This document contains no calculations or measurements, only machine-learned estimates of what each named method would give. Some random noise has been added.

Density functional theory with estimated HSE06 puts the defect-pair binding energy (all species neutral, positive for attraction) for Nb at an interstitial site paired with Mo on the Si sublattice at nearest-neighbour distance in Si (Fd-3m) at 1.93 eV.
For Mo at a site normally held by Ge as a nearest neighbour of C at a site normally held by Ge in germanium (remark: all defects neutral), we find the estimated HSE06 pairwise binding energy to be 0.89 eV.
According to estimated HSE06, the defect-pair binding energy for Ca at a site normally held by Si as a nearest neighbour of a single Na atom replacing Si in Si (remark: all defects neutral) equals about 2.73 eV.
The neutral-pair binding energy (positive when the pair is more stable than its separate neutral parts) for Ti at an interstitial site and substitutional Mg on the Si site side by side in Si (Fd-3m), according to estimated HSE06, is about 2.2 eV.
The value we adopt for the estimated HSE06 interstitial trapping energy of the defect in germanium made by adding one N atom in an interstitial position to a vacancy decorated with three Te on adjacent substitutional sites (remark: all defects neutral) is about 1.20 eV.
The table lists the estimated HSE06 defect binding energy (pair and separate parts all uncharged, positive means bound) for a substitutional O atom paired with a substitutional Re atom at nearest-neighbour distance in silicon as 1.9 eV.
Going by estimated HSE06, the defect-defect binding energy for the nearest-neighbour configuration of Cl on the Si sublattice and Na on a host lattice site in Si (remark: all defects neutral) should be 3.46 eV.
The pair binding energy (energy of the isolated neutral defects minus that of the neutral pair) for Y substituting for Si next to interstitial Fe in SiGe (F-43m), according to estimated HSE06, is 1.6 eV.
